Mn2Nb9Zr (P4/mmm, tetragonal); ML-r2SCAN meta-GGA; predicted band gap 0.00 eV
ZnS (P63mc), W on Zn's site; an ML model of the study of a defect (r2SCAN, against HSE06's band edges) (remark: further charges may be stable); defect formation enthalpy at mid-gap EF under the growth conditions most favourable to the defect 3.17 eV
Zr3Si2 on a ZnO(000-1) substrate; ML-r2SCAN meta-GGA; specific interfacial energy -3.33 J/m2
ZrMn2GeC (Cmcm), (001) surface; ML-r2SCAN meta-GGA; E_vac − EF 4.08 eV
Ra2SeTe (011) surface (P1, triclinic); ML-r2SCAN+rVV10; ionization potential 4.38 eV
Na3O8P2Y (C2/m, monoclinic); ML-HSE06 hybrid DFT; ε(0) 11.7
Al5B3Fe2Ge3Ti7 (Pmmm, orthorhombic); ML-r2SCAN meta-GGA; shear modulus 110 GPa
Cu13Mn3Pd4 (R3m, rhombohedral); ML-DFT (PBEsol); intrinsic resistivity at 300 K 10.6 μΩ-cm
Co51Mg14B35 amorphous alloy (at.%); ML-r2SCAN meta-GGA (remark: a learned potential made the glass; the modulus is about 15% above a fully relaxed glass's); Young's modulus 175 GPa
monolayer WSi2N4 on TiN(110); ML-r2SCAN+rVV10 with HSE06 band edges (remark: this method failed a lab check); n-SBH 0.11 eV
Ga2NdNi (131) surface (Cmmm, orthorhombic); ML-r2SCAN meta-GGA; E_vac − EF 3.79 eV
Ca2ZrTiSi2O10 (P-1), Mg on Zr's site; ML-r2SCAN with HSE06 band edges (remark: further charges may be stable); trap level Et − Ev (-1/0) 1.41 eV